# Values estimated by a neural network for materials that may not exist (not first-principles results)

Calculations on the (100) surface of AlBN2 (space group P21/c) (from the bulk band edges) with ML-HSE06 yield an ionization energy of 6.46 eV.
Calculations on a (010) slab of monoclinic Rb4As2S6·6H2O (space group P2_1/c, monoclinic) (from the bulk band edges) with ML-HSE06 yield an ionization energy of 5.58 eV.
Calculations on the (001) surface of SrGa2O4 (space group P21/c) (from the bulk band edges) with ML-r²SCAN yield an ionization energy of 6.70 eV.
With ML-HSE06, we obtain for a (121) slab of orthorhombic BVO (from the bulk band edges) an ionization energy of 8.25 eV.
With ML-r²SCAN, we obtain for a (001) slab of orthorhombic LiBa2NH2 (space group Pnma, orthorhombic) (from the bulk band edges) an ionization energy of 2.95 eV.
With ML-HSE06, we obtain for a (111) slab of monoclinic Ba4Mg(SiN2)4F2 (space group P2_1/c, monoclinic) (from the bulk band edges) an ionization energy of 3.54 eV.
Calculations on a (101) slab of orthorhombic CuGaZrS3 (space group Cmcm, orthorhombic) (from the bulk band edges) with ML-r2SCAN+rVV10 yield an ionization energy of 5.16 eV.
Calculations on a (110) slab of orthorhombic Rb2Hg3Te4 (space group Pbcn, orthorhombic) (from the bulk band edges) with ML-r2SCAN+rVV10 yield an ionization energy of 4.69 eV.
Calculations on a (110) slab of tetragonal Rb2K2OAt2 (space group I4/mmm, tetragonal) (from the bulk band edges) with ML-r²SCAN yield an ionization energy of 2.45 eV.
With ML-r²SCAN, we obtain for a (100) slab of tetragonal K2BeSiSe4 (space group I-4, tetragonal) (from the bulk band edges) an ionization energy of 5.95 eV.
Calculations on a (110) slab of monoclinic SnNb2O7 (space group C2/c, monoclinic) (from the bulk band edges) with ML-r²SCAN yield an ionization energy of 8.10 eV.
With ML-HSE06, we obtain for the (011) surface of Ca2LaTaO6 (space group P-1) (from the bulk band edges) an ionization energy of 5.32 eV.